ML estimates for materials that may not exist (not simulated directly)

Formula & Space group & Functional & m$_{h}$* [m₀] \\
\hline
monoclinic Ca$_{2}$VF$_{8}$ (calcium vanadium fluoride) & C2/m & ML-r2SCAN+U & 20.4 \\
monoclinic F$_{8}$H$_{12}$CdCl$_{8}$O$_{4}$ & P2$_{1}$/c & ML-r2SCAN+rVV10 & 9.6 \\